Estimated by a model fitted to DFT

compound; symmetry; case; method; remark; result
rutile TiO2; -; extra, interstitial Mn atom beside a H atom at an interstitial site; ML-estimated HSE06; -; stabilization energy of the pair in H_i(+1) + Mn_i(+4) → H_i–Mn_i(+5) 0.05 eV
4H-SiC; -; one Be atom in an interstitial position as a nearest neighbour of substitutional Ge on the Si site; surrogate HSE06; -; Fermi-level-dependent binding energy at the conduction band's bottom 0.03 eV
beta-Ga2O3; C2/m; nearest-neighbour configuration of Ge at a site normally held by Ga and Si on the O sublattice; surrogate HSE06; -; binding energy (Fermi level at the conduction band's bottom) 1.6 eV
diamond (C); -; Ni interstitial in the first coordination shell of substitutional B on the C site; surrogate HSE06; -; binding energy (positive if they attract) (between neutral defects) 3.84 eV
rutile SnO2; -; Ca on Sn's site next to Si on Sn's site; ML-HSE06; shallow levels aren't counted; E(+1/0) − E_VBM 0.61 eV
SnO; P4/nmm; mobile interstitial Ta in charge state +4, tetragonal; ML-estimated r2SCAN; -; energy barrier for diffusion (excluding formation) 1.25 eV
h-BN; -; 1NN complex of substitutional C on the B site with a single Fe interstitial; ML-predicted HSE06; -; binding energy (positive if they attract) (C_B(-1) + Fe_i(0) → C_B–Fe_i(-1)) 2.33 eV
MoS2; P63/mmc; mobile interstitial O, q = 0, bulk 2H; ML-estimated r2SCAN; -; migration energy 1.35 eV
Hf0.5Zr0.5O2 in hafnia's polar orthorhombic form, with Hf and Zr in alternate (001) planes; -; La_Hf-K_i pair; estimated HSE06; shallow levels aren't counted; transition level above valence band (+1/0) 0.6 eV
Ge; Fd-3m; +1 state of vacancy-mediated Au_Ge (V_Ge partner), diamond-cubic; estimated r2SCAN; -; hopping barrier for long-range diffusion 0.97 eV
hafnon, HfSiO4; -; 1NN complex of the N_O substitutional defect with a single Nb atom replacing Hf; ML-estimated HSE06; shallow levels aren't counted; location of ε(+5/+3) above the valence band edge 0.54 eV
sinoite (Si2N2O); -; N vacancy next to a single N atom replacing O; ML-estimated HSE06; -; binding energy (positive if they attract) (Fermi level at the conduction band's bottom) -0.75 eV
quartz-type GeO2; -; complex of Nb on the Ge site and Y on the Ge site; ML-HSE06; shallow levels aren't counted; E(0/-1) − E_VBM 5.29 eV
α-Al2O3; -; first-neighbour pair formed by Nb at a site normally held by Al and Si at a site normally held by Al; ML-HSE06; -; binding energy (positive if they attract) (between neutral defects) 1.48 eV
wurtzite AlN; -; arsenic at a nitrogen site paired with boron on the aluminum site; estimated HSE06; -; binding energy (positive if they attract) (As_N(+2) + B_Al(+1) → As_N–B_Al(+3)) 2.03 eV
InGaZnO4; P2/m; single Si atom replacing Zn paired with Hf at a site normally held by Ga at nearest-neighbour distance, an ordered alloy; surrogate HSE06; -; binding energy (positive if they attract) (between neutral defects) -0.44 eV
rock-salt MgO; -; carbon on the magnesium site paired with a vacant magnesium site; estimated HSE06; shallow levels aren't counted; distance of the -2/-3 level below the conduction band 0.17 eV
α-quartz SiO2; -; complex of O replacing a Si atom and Si replacing an O atom; ML-estimated HSE06; -; charge-conserving binding energy for O_Si(-2) + Si_O(-1) → O_Si–Si_O(-3) 3.66 eV
zinc-blende CdTe; -; O on Te's site next to P on Te's site; ML-estimated HSE06; shallow levels aren't counted; energy of the +1/-1 transition above the valence band top 0.21 eV
bixbyite In2O3; Ia-3; Ca on In's site next to interstitial F; ML-estimated HSE06; shallow levels aren't counted; (0/-1) level measured from the valence band maximum 0.9 eV
zircon, ZrSiO4; -; Mo replacing a Zr atom beside La substituting for Si; estimated HSE06; -; binding energy of the -1 complex 0.4 eV
monoclinic HfO2; -; Te atom occupying an O site next to an Y_Hf substitution; surrogate HSE06; shallow levels aren't counted; location of ε(+5/+3) above the valence band edge 1.12 eV
2H-WS2; -; one Y atom in place of a host W atom with one Be atom in place of a host W atom as its nearest neighbour; ML-predicted HSE06; shallow levels aren't counted; transition level above valence band (-1/-2) 0.79 eV
β-Si3N4; P63/m; B_Si-Be_Si pair; surrogate HSE06; -; binding energy with pair and constituents neutral 0.95 eV